## La2Ni4AlBi3 (P-4m2)
ML-r2SCAN results
interband ε_2 at 1.5 eV: 17.0